Estimates, from a fitted model

For each compound: ML-estimated band gap E_g [eV]; ML-estimated bulk modulus [GPa]; ML-estimated Debye temperature [K]; ML-estimated highest phonon frequency [cm⁻¹]
Sr1.92Ba0.08BN2Cl: 3.7, 55, 272, 1762
Mo0.8W0.2S2 (P63/mmc): 1.9, 55, 300, 470
BaPS₂.₈O₀.₂: 4.2, 30.2, 221, 721
Na₂ZrF₂(SeO₃)₂: 4.7, 37.7, 320, 846
Ti0.85Ge0.15O2: 3.1, 199, 678, 852
Sr₀.₀₂Cr₁.₉₈GeO₄ (Fddd): 2.4, 131, 506, 726
Eu₀.₈₄Mn₀.₁₆CdGeS₄: 2.5, 46.5, 240, 410
K₂Te₀.₉₈Se₀.₀₂ (Pnma): 2.3, 14.9, 161, 123